Learned estimates of DFT results for materials that may not exist (not calculations).

nickel containing dissolved antimony at 450 kelvin was studied in ML-DFT-r2SCAN, where its free energy of segregation to grain boundaries equals -0.8 eV.